| crystal | symmetry | theory | density [g cm⁻³] |
|---|---|---|---|
| tetragonal Au14Rh7Sn3Zn35Sr5 | I4/mmm | ML-DFT (r2SCAN) | 9.9 |
| SnGeS2 | P63mc | ML-r2SCAN+rVV10 | 4.37 |